The numbers that follow are not calculations or measurements: all are machine-learned estimates of what the specified method would give. Some random noise has been added.

ML-estimated r²SCAN puts the work of adhesion (energy per area to part the interface into relaxed surfaces, leaving the impurity where the energy is lower) for the Ir(111)/CaWO4(001) stack with 1.3e15 atoms/cm² of nitrogen between the layers (remark: not checked against measurements) at 0.1 J/m^2.
Question: For the Cu(111)-on-AlF3(01-12) interface carrying phosphorus at 0.23 monolayer coverage (remark: this method failed a lab check: a work of adhesion's change between two substrates), what is the impurity-modified work of separation in ML-estimated r²SCAN+rVV10? Answer: about 0.6 J/m^2.
Next is the Cu(111)/Mo2N(001) stack with 8.3e14 boron atoms per square centimetre between the layers (remark: this method has passed no lab check, and failed one on pairs that react), where ML-estimated r²SCAN+rVV10 puts the relaxed film-substrate work of separation at 3.4 J/m^2.
Applied to the In(101)-on-Ti5Si3(10-10) interface carrying an amount of boron equivalent to 1.36 ML (remark: not checked against measurements), ML-estimated r²SCAN gives the separation energy per unit area (after relaxation, impurity kept on the side that minimizes the energy) as 1.3 J/m^2.
In ML-estimated r²SCAN+rVV10, the relaxed adhesion energy (work per area to split the interface, minimized over which surface keeps the impurity) associated with an overlayer of In(101) on Ni2Si(210) with 2.4 atoms/nm² of phosphorus at the buried interface (remark: this method has passed no lab check, and failed one on pairs that react) is 1.69 J/m^2.
In the case of Pb(001)/Ta-terminated TaB2(0001) with 1.12 ML of nitrogen between film and substrate (remark: not checked against measurements), the separation energy per unit area (after relaxation, impurity kept on the side that minimizes the energy) from ML-estimated r²SCAN is 0.7 J/m^2.
For Cu(001) on HfSiO4(101) with 0.44 ML of chromium trapped beneath the film (remark: this method failed a lab check: a work of adhesion's change between two substrates), we find the ML-estimated r²SCAN+rVV10 work of separation to be 2.20 J/m^2.
The ML-estimated r²SCAN value of the relaxed separation work for the Rh(111)/PtCoO2(01-12) junction incorporating 7.2 atoms of nitrogen per square nanometre (remark: not checked against measurements) is 1.20 J/m^2.
The table lists the ML-estimated r²SCAN+rVV10 interfacial work of separation for Cr(110) on Na2O(111) with a sheet density of 7.7e14 nitrogen atoms per cm² where the two meet (remark: this method failed a lab check: a work of adhesion's change between two substrates) as 0.5 J/m^2.
ML-estimated r²SCAN+rVV10 predicts the separation energy per unit area (after relaxation, impurity kept on the side that minimizes the energy) for the Ca(111)/TaN-terminated Ta2N(-12-11) stack with boron at 1.12 monolayer coverage between the layers (remark: this method has passed no lab check, and failed one on pairs that react) to be 2.88 J/m^2.
